Surrogate-model predictions

{"formula": "wurtzite GaN", "case": "V_N–Mg_Ga center", "xc": "ML-estimated HSE06", "remark": "shallow levels aren't counted", "trap level E_t − E_v (0/2+) [eV]": 0.77}
{"formula": "β-Ga2O3", "case": "V_O–K_Ga center", "xc": "ML-HSE06", "remark": "shallow levels aren't counted", "trap level E_t − E_v (2−/0) [eV]": 3.8}
{"formula": "HfZrO4", "sg": "Pc", "case": "In on Zr's site next to P on Zr's site, an ordered alloy", "xc": "ML-predicted HSE06", "remark": "shallow levels aren't counted", "trap level E_t − E_v (0/1+) [eV]": 0.77}
{"formula": "rutile O2Sn", "sg": "P42/mnm", "case": "K_i–Sn_O center", "xc": "ML-HSE06", "remark": "shallow levels aren't counted", "trap level E_t − E_v (5+/7+) [eV]": 0.57}
{"formula": "sapphire (Al2O3)", "case": "Cl_i–K_Al center", "xc": "ML-predicted HSE06", "remark": "shallow levels aren't counted", "trap level E_t − E_v (0/1+) [eV]": 1.28}
{"formula": "baddeleyite-type HfO2", "case": "Sn_Hf–Na_Hf center", "xc": "ML-HSE06", "remark": "shallow levels aren't counted", "trap level E_t − E_v (0/1+) [eV]": 0.59}
{"formula": "baddeleyite (O2Zr)", "case": "V_Zr–Zn_Zr center", "xc": "ML-HSE06", "remark": "shallow levels aren't counted", "trap level E_t − E_v (4−/2−) [eV]": 2.32}
{"formula": "hexagonal GeO2", "case": "Ni_i–H_i center", "xc": "ML-estimated HSE06", "remark": "shallow levels aren't counted", "trap level E_t − E_v (1−/1+) [eV]": 4.67}
{"formula": "3C-CSi", "case": "F_i–Co_i center", "xc": "surrogate HSE06", "remark": "shallow levels aren't counted", "trap level E_t − E_v (0/1+) [eV]": 1.28}
{"formula": "cubic O3Sc2", "sg": "Ia-3", "case": "Mg_Sc–B_Sc center", "xc": "estimated HSE06", "remark": "shallow levels aren't counted", "trap level E_t − E_v (1−/0) [eV]": 1.11}
{"formula": "CuAu-I ordered In0.5Ga0.5As", "case": "interstitial vanadium atom next to Zr substituting for In, an ordered alloy", "xc": "ML-predicted HSE06", "remark": "shallow levels aren't counted", "trap level E_t − E_v (2+/3+) [eV]": 0.03}
{"formula": "wurtzite BeO", "case": "N_i–Ga_O center", "xc": "ML-HSE06", "remark": "shallow levels aren't counted", "trap level E_t − E_v (0/1+) [eV]": 3.58}
{"formula": "zincblende InP", "sg": "F-43m", "case": "O_P–F_P center", "xc": "ML-predicted HSE06", "remark": "shallow levels aren't counted", "trap level E_t − E_v (1+/2+) [eV]": 0.58}
{"formula": "alpha-quartz O2Si", "sg": "P3221", "case": "Na_Si–Ga_Si center", "xc": "ML-HSE06", "remark": "shallow levels aren't counted", "trap level E_t − E_v (4−/3−) [eV]": 5.15}
{"formula": "wurtzite AlN", "sg": "P63mc", "case": "Li_Al–La_Al center", "xc": "ML-estimated HSE06", "remark": "shallow levels aren't counted", "trap level E_t − E_v (0/1+) [eV]": 1.08}
{"formula": "zincblende AsGa", "sg": "F-43m", "case": "Ga_As–Ba_Ga center", "xc": "ML-HSE06", "remark": "shallow levels aren't counted", "trap level E_t − E_v (1+/2+) [eV]": 0.07}